Calculated results with some random noise added

approximate r2SCAN meta-GGA predicts that interstitial sulfur (S_i) diffusion in tetragonal stannous oxide (net charge 0) has an E_mig within the (0 0 1) plane of 1.68 eV. approximate HSE06 hybrid DFT gives Si_Sb-Zn_Ga in gallium antimonide-I a binding energy E_b (positive = bound) for p-type limit, E_F = E_v of -0.35 eV. approximate HSE06 hybrid DFT predicts that N_O-Va_Ga in monoclinic IGZO (#10) (ordered alloy phase) (remark: v_Ga can rearrange into a lower defect) has a binding energy E_b (positive = bound) for n-type limit, E_F = E_c of -1.15 eV. approximate r2SCAN meta-GGA predicts that interstitial palladium (Pd_i) diffusion in fluorite-type calcium fluoride (net charge 0) has a three-dimensional migration energy of 0.38 eV.